Crystal  Symmetry  Method  Incompressibility [GPa]
manganese monogermanide  P2_13, No. 198  ML-r2SCAN  74
hafnium titanium bismuth oxide (HfTi2Bi24O42)  I4_1/amd, No. 141  ML-r2SCAN  63
HgGa2O4  C2/m  ML-r2SCAN  142
manganese tin oxide (Mn2Sn2O5)  Pc, No. 7  ML-r2SCAN+U  63
SrZr(BO3)2  R-3c  ML-r2SCAN  117
Cr2MnC  P63/mmc  ML-r2SCAN  175
intermetallic CaSc2Hg  P4/mmm, No. 123  ML-r2SCAN  46.2
TiAlAcSrO6  P4/nmm, No. 129  ML-r2SCAN  195
Sr2SeF2  I4/mmm  ML-r2SCAN  55
Y2MgB3Mo4  Immm, No. 71  ML-r2SCAN  138
SrIn12Sb6Se10  I-43m  ML-r2SCAN+rVV10  35.1
CoY2O2I2  P1, No. 1  ML-r2SCAN+U+rVV10  34.5